Values estimated by a neural network for materials that may not exist:

ZrO(OH)₂ (space group P2₁/c, monoclinic) was studied in ML-DFT-r2SCAN, where its static k value equals 13.3.
Cs2Rb4TiGeOs2O12 (space group P-1) was studied in ML-DFT-HSE06, where its electronic contribution to the dielectric constant equals 3.13.
Within an ML model of a dielectric-dependent hybrid + SOC, the sodium niobate–BaₓCa₁₋ₓTiO₃ (x = 0.5) heterointerface (substrate: BaSn₀.₂₅Ti₀.₇₅O₃(001)) (remark: this method failed a lab check) is found to have a valence band discontinuity ΔEv (positive if higher in NaNbO₃) of -0.07 eV.
the interface between RuSb and Cd₂SeTe(001) was studied in ML-DFT-r2SCAN, where its interfacial energy γ equals 0.69 J/m².
One gallium and one aluminum atom with their lattice sites swapped in Al₃Ga₅O₁₂ (space group Ia3̄d, cubic) (charge: 0) was studied in ML-DFT-r2SCAN, where its formation energy of a pair of neighbouring anti-site defects equals 0.21 eV.
Within ML-DFT-PBEsol, Dy3MoO7 (space group C2221) is found to have a resistivity ρ at 300 K of 70 μΩ·cm.
the (101̄0) Fe₃Ir₈Ge surface (space group P6̄2m, hexagonal) was studied in ML-DFT-r2SCAN, where its DFT-r2SCAN adsorption energy of atomic hydrogen equals -0.71 eV.
La₂NiS₄Ge₂ (space group I4/mmm, tetragonal) was studied in ML-DFT-r2SCAN, where its predicted band-gap energy equals 0.00 eV.
Within ML-r2SCAN+U, with HSE06's ε∞, Mn2TlP5O13 (space group P-1) is found to have a static k value of 8.1.
Within ML-r2SCAN+rVV10, Mg₂PdCl₆ (space group P2₁/c, monoclinic) is found to have a valence-band hole effective mass of 5.0 m0.
The (0001) surface of Ca4In2Te2Se5 (space group R-3m) was studied in ML-r2SCAN+rVV10, where its ionization potential equals 5.73 eV.
Cs₈ZnSn₇Cl₂₄ (space group P1̄, triclinic) was studied in ML-r2SCAN+rVV10, where its shear elastic modulus equals 7.0 GPa.
Within ML-DFT-r2SCAN, the (010) CsLiPtTe surface (space group Pmmn, orthorhombic) is found to have an ionization potential of 1.48 eV.
Within ML-r2SCAN+rVV10, Mg₂CdSe₃ (space group Cc, monoclinic) is found to have a formation energy from the elements of -1.20 eV per atom.
Within ML-HSE06 on a learned potential's paths, V(Ca) migration in CaTi₂O₄ (space group Pbcm, orthorhombic) (ion charge: 2, path: the easiest) is found to have a migration energy of 1.09 eV.
Within ML-r2SCAN+rVV10, the (311) surface of Sc4Br2Bi (space group Fd-3m) is found to have a surface energy per unit area of 0.67 J/m².